Machine-learning estimates, not calculations

{"compound": "Sn(100)–TiAl-terminated Ti3AlC(001) interface", "method": "ML-predicted r2SCAN+rVV10", "remark": "this method has passed no lab check, and failed one on pairs that react", "work of separation [J/m²]": 2.12}
{"compound": "F-43m SiGe(110) on Fm-3m Li2Te(110)", "method": "ML-predicted r2SCAN+rVV10", "work of separation [J/m²]": 0.83}
{"compound": "I4/mcm TiSb2(101) on I4/mmm Y2BiO2(103)", "method": "ML-predicted r2SCAN+rVV10", "work of separation [J/m²]": 1.03}
{"compound": "R-3m RbTbS2(10-14) on F-43m BeSe(110)", "method": "ML-predicted r2SCAN+rVV10", "work of separation [J/m²]": 0.38}
{"compound": "Nb6C5(11-1)/PdCoO2(0001)", "method": "ML-predicted r2SCAN+rVV10", "work of separation [J/m²]": 4.46}
{"compound": "PdCoO2(01-12)/ZnSnP2(101)", "method": "ML-predicted r2SCAN+rVV10", "remark": "this method failed a lab check: work of separation", "work of separation [J/m²]": 1.45}
{"compound": "TaB2(10-12)/YSi(001)", "method": "ML-predicted r2SCAN+rVV10", "work of separation [J/m²]": 2.52}
{"compound": "cubic GeTe(100)/SiC(100) (F-43m)", "method": "ML-predicted r2SCAN+rVV10", "work of separation [J/m²]": 3.98}
{"compound": "NaHF2(01-12)/ThO2(111)", "method": "ML-predicted r2SCAN+rVV10", "work of separation [J/m²]": 0.63}
{"compound": "PtGe2(110)/HfPdSn(100)", "method": "ML-predicted r2SCAN+rVV10", "remark": "this method failed a lab check: work of separation", "work of separation [J/m²]": 2.14}
{"compound": "C2/m Pt3Si(11-1) on Pnnm FeSe2(001)", "method": "ML-predicted r2SCAN+rVV10", "remark": "this method failed a lab check: work of separation", "work of separation [J/m²]": 2.16}
{"compound": "Sb(0001) on NaTaO3(010) (orthorhombic perovskite structure)", "method": "ML-predicted r2SCAN+rVV10", "remark": "this method failed a lab check: a work of adhesion's change between two substrates", "work of separation [J/m²]": 0.31}